Machine-learning estimates, not calculations

Cmcm ZrSi (001) grown on R3̄m Ba₃V₂O₈ (0001)
functional: surrogate r²SCAN+rVV10
remark: this method failed a lab check: work of separation
ideal work of separation (W_sep): 1 J/m²

Pm-3m CoGa(110) on P-3m1 SrMg2As2(0001)
functional: surrogate r²SCAN+rVV10
remark: this method failed a lab check: work of separation
ideal work of separation (W_sep): 1.2 J/m²

I4/mmm TiGa₃ (112) grown on P4/mmm NbRu (111)
functional: surrogate r²SCAN+rVV10
ideal work of separation (W_sep): 3.9 J/m²

C2/m NbSb₂ (201̄) grown on P4₂/mnm TiO₂ (100)
functional: surrogate r²SCAN+rVV10
remark: this method failed a lab check: work of separation
ideal work of separation (W_sep): 0.5 J/m²

Fm3̄m NbN (100) grown on F4̄3m ZnTe (100)
functional: surrogate r²SCAN+rVV10
remark: this method failed a lab check: work of separation
ideal work of separation (W_sep): 1 J/m²

Pnnm CuSe₂ (010) grown on Cmcm Ta₃N₅ (001)
functional: surrogate r²SCAN+rVV10
remark: this method failed a lab check: work of separation
ideal work of separation (W_sep): 0.9 J/m²

P4/mbm Ta₃B₂ (100) grown on P6₃/mmc TiSe (101̄0)
functional: surrogate r²SCAN+rVV10
ideal work of separation (W_sep): 2.3 J/m²

P6̄m2 WN (0001) grown on Pm3̄m Ni₃Si (110)
functional: surrogate r²SCAN+rVV10
ideal work of separation (W_sep): 6.2 J/m²

P2₁/m ZrTe₃ (101̄) grown on P4/mmm MnPd (101)
functional: surrogate r²SCAN+rVV10
ideal work of separation (W_sep): 1.8 J/m²

Im3̄m W (110) grown on Pnma SrNbO₃ (101)
functional: surrogate r²SCAN+rVV10
ideal work of separation (W_sep): 2.7 J/m²

Pm3̄n Mo₃Si (100) grown on Pm3̄m TmAu (110)
functional: surrogate r²SCAN+rVV10
ideal work of separation (W_sep): 3 J/m²

Pm3̄m TiIr₃ (110) grown on Pbcn CaNb₂O₆ (100)
functional: surrogate r²SCAN+rVV10
remark: this method failed a lab check: work of separation
ideal work of separation (W_sep): 0.9 J/m²

P3̄m1 CaZn₂P₂ (101̄1) grown on P4mm BaTiO₃ (100)
functional: surrogate r²SCAN+rVV10
ideal work of separation (W_sep): 1.3 J/m²

Fm-3m Co2MnAl(100) on Im-3m Cs(100)
functional: surrogate r²SCAN+rVV10
ideal work of separation (W_sep): 1 J/m²

TiSi₂ (010) (C49 structure)–Li (110) interface
functional: surrogate r²SCAN+rVV10
remark: this method has passed no lab check, and failed one on pairs that react
separation work: 1.9 J/m²

I4/mmm Pa (101) grown on F4̄3m CdS (110)
functional: surrogate r²SCAN+rVV10
remark: this method failed a lab check: work of separation
ideal work of separation (W_sep): 2.4 J/m²